Surrogate-model predictions

Compound	Theory	Remark	Result
face-centered cubic Pd (111)/D8m W5Si3 (110) interface	surrogate r²SCAN+rVV10	-	separation work 4.89 J/m²
trigonal Zr5Te6 (11-20)/InSe (0001) (P6_3/mmc) interface	surrogate r²SCAN+rVV10	this method failed a lab check: work of separation	separation work 0.53 J/m²
P4/nmm CuMnAs(100) on Im-3m Cs(100)	surrogate r²SCAN+rVV10	-	separation work 0.72 J/m²
α-Tl (10-11)/cubic Rb2Te (111) interface	surrogate r²SCAN+rVV10	this method failed a lab check: work of separation	separation work 0.35 J/m²
monoclinic Ta2O5 (110)/B1 LuN (100) interface	surrogate r²SCAN+rVV10	-	separation work 1.37 J/m²
Pm-3n Mo3Ge(111) on Pnma PdGe(011)	surrogate r²SCAN+rVV10	-	separation work 3.57 J/m²
Cmcm ZrSi2(010) on Fm-3m Cs2SnCl6(100)	surrogate r²SCAN+rVV10	this method failed a lab check: work of separation	separation work 0.43 J/m²
cubic FeRh (100)/tetragonal AgGaS2 (101) interface	surrogate r²SCAN+rVV10	this method failed a lab check: work of separation	separation work 2.63 J/m²
WO3 (010) covered by La (001)	surrogate r²SCAN+rVV10	this method failed a lab check: a work of adhesion's change between two substrates	ideal work of separation (W_sep) 3.28 J/m²
R-3m Bi(01-12) on P213 FeSi(110)	surrogate r²SCAN+rVV10	this method failed a lab check: work of separation	separation work 1.54 J/m²
P-6m2 TaN(10-10) on R-3m PtCoO2(0001)	surrogate r²SCAN+rVV10	-	separation work 4.09 J/m²
Cu3Au-type NbIr3 (100)/hexagonal ZrB2 (11-20) interface	surrogate r²SCAN+rVV10	-	separation work 5.33 J/m²
hexagonal VP (10-10)/C-type Lu2Si2O7 (110) interface	surrogate r²SCAN+rVV10	this method failed a lab check: work of separation	separation work 0.55 J/m²
hexagonal AlB2 (10-12)/tetragonal CrO2 (100) interface	surrogate r²SCAN+rVV10	-	separation work 3.23 J/m²
face-centered cubic Pd (111)/hexagonal Al5C3N (0001) interface	surrogate r²SCAN+rVV10	this method failed a lab check: work of separation	separation work 2.43 J/m²
trigonal Ta2C (0001)/B2 NdCd (111) interface	surrogate r²SCAN+rVV10	-	separation work 3.2 J/m²
α-Co2Si (001)/cubic K2SnCl6 (110) interface	surrogate r²SCAN+rVV10	this method failed a lab check: work of separation	separation work 0.95 J/m²
tetragonal Hf3Si2 (110)/cubic FeCo (110) interface	surrogate r²SCAN+rVV10	-	separation work 4.27 J/m²
orthorhombic HfSi2 (001)/body-centered cubic Na (110) interface	surrogate r²SCAN+rVV10	-	separation work 1 J/m²
orthorhombic Nb3B4 (101)/body-centered cubic V (110) interface	surrogate r²SCAN+rVV10	-	separation work 5.11 J/m²
C15 PrPt2 (111)/tetragonal Hf2Ge (112) interface	surrogate r²SCAN+rVV10	-	separation work 3.94 J/m²
Cmcm ZrGe2(001) on P42/mnm Ti2N(110)	surrogate r²SCAN+rVV10	-	separation work 3.68 J/m²
body-centered cubic W (110)/B2 LiTl (110) interface	surrogate r²SCAN+rVV10	-	separation work 2.49 J/m²
cubic Ir (100)/monoclinic Li3TaO4 (001) interface	surrogate r²SCAN+rVV10	this method failed a lab check: work of separation	separation work 1.37 J/m²